{"formula": "Cd on a Ga2AsSb (001) substrate", "xc": "ML-DFT (r2SCAN)", "areal energy density of the interface [J/m2]": 0.47}
{"formula": "La (001)/YF3 (001) interface", "xc": "ML-r2SCAN+rVV10", "remark": "this method failed a lab check", "work of interfacial separation per unit area [J/m2]": 1.00}
{"formula": "Sc3SeS3", "sg": "Cc, monoclinic", "xc": "ML-MS2", "bulk modulus B0 [GPa]": 76}
{"formula": "Cu2InLuTe4", "sg": "C2/c", "xc": "ML-DFT (r2SCAN)", "direction-averaged phonon thermal conductivity of the isotopically pure crystal at 300 K from the Boltzmann transport equation with r2SCAN [W m⁻¹ K⁻¹]": 1.75}
{"formula": "NiMn2(PO4)2", "sg": "C2/c", "xc": "ML-r2SCAN+U", "predicted VBM–CBM gap [eV]": 3.06}
{"formula": "Rb4CdCl6", "sg": "R-3c, rhombohedral", "case": "neutral vacant chlorine site (VCl), Cl-rich", "xc": "ML-r2SCAN+rVV10", "defect formation enthalpy ΔHf [eV]": 4.03}
{"formula": "BeZn4Cr3RhO11", "sg": "P1, triclinic", "xc": "ML-hybrid DFT (HSE06)", "predicted VBM–CBM gap [eV]": 3.45}
{"formula": "InP/InAlAs (In content 6.25%) heterojunction, strained to In0.0625Al0.9375As0.5P0.5 (001)", "xc": "ML-HSE06 with spin–orbit coupling", "remark": "this method failed a lab check", "valence band discontinuity ΔEv (positive if higher in InP) [eV]": 0.17}
{"formula": "RuAs2 (001) (Pnnm) deposited on BN (100) (F-43m), coincidence cell 2", "xc": "ML-r2SCAN+rVV10 with HSE06 band edges", "valence band discontinuity ΔEv (positive if higher in RuAs2) [eV]": 1.84}
{"formula": "Al-B-C metallic glass (21 at.% B and 3 at.% C, balance Al)", "xc": "ML-DFT (r2SCAN)", "remark": "a learned potential made the glass; the modulus is about 15% above a fully relaxed glass's", "Young's modulus of elasticity [GPa]": 105}
{"formula": "NaZr2S3", "sg": "R3, rhombohedral", "xc": "ML-DFT (r2SCAN)", "predicted VBM–CBM gap [eV]": 0.00}
{"formula": "KMg3Tl2F9", "sg": "Immm", "xc": "ML-r2SCAN+rVV10", "predicted VBM–CBM gap [eV]": 4.85}
{"formula": "Li6Cu11Te4", "sg": "I-4m2, tetragonal", "case": "(100) surface plane", "xc": "ML-RPBE", "hydrogen adsorption energy calculated with the RPBE functional [eV]": -0.30}
{"formula": "Sc7Sr2Se2", "sg": "Imm2, orthorhombic", "case": "Sr_Se + Se_Sr antisite pair, charge: 0", "xc": "ML-DFT (r2SCAN)", "energy cost of swapping two nearby atoms [eV]": 2.52}
{"formula": "ordered LaI0.5Cl2.5", "sg": "Pm, monoclinic", "case": "(010) surface plane", "xc": "ML-r2SCAN+rVV10", "E_vac − E_VBM [eV]": 7.22}
{"formula": "WS2", "sg": "R3m", "case": "S migration by the interstitial mechanism, path: the easiest", "xc": "ML-r2SCAN+rVV10 on a learned potential's paths", "E_mig [eV]": 0.08}
{"formula": "Na5CrCl8", "sg": "Cmmm", "xc": "ML-r2SCAN+U and HSE06", "static dielectric constant": 5.24}
{"formula": "ScPt3 (100) (Pm-3m) on KNdTe2 (10-14) (R-3m), coincidence cell 2", "xc": "ML-r2SCAN+rVV10 with HSE06 band edges", "remark": "this method failed a lab check; 4f levels left out", "n-type SBH [eV]": 0.66}
{"formula": "In0.625Al0.1875Ga0.1875As/Zn0.0625Cd0.9375S0.9375Se0.0625 on InP(001)", "xc": "ML-HSE06 with spin–orbit coupling", "remark": "this method failed a lab check", "conduction band discontinuity ΔEc (positive if higher in Zn0.0625Cd0.9375S0.9375Se0.0625) [eV]": -0.06}
{"formula": "AgZn on a β-Ga2O3 (010) substrate", "xc": "ML-DFT (r2SCAN)", "areal energy density of the interface [J/m2]": 1.28}
{"formula": "Mg2Pt8Si", "sg": "Immm, orthorhombic", "xc": "ML-hybrid DFT (HSE06)", "predicted VBM–CBM gap [eV]": 0.00}
{"formula": "C23H12OS2", "sg": "C2, monoclinic", "xc": "ML-hybrid DFT (HSE06)", "high-frequency dielectric constant ε∞": 3.67}
{"formula": "Ag (111)/YAlO3 (001) interface", "xc": "ML-r2SCAN+rVV10", "remark": "this method failed a lab check", "work of interfacial separation per unit area [J/m2]": 0.86}
{"formula": "Y3Mg2Os", "sg": "Cmmm, orthorhombic", "case": "(010) surface plane", "xc": "ML-DFT (r2SCAN)", "surface energy [J/m2]": 0.93}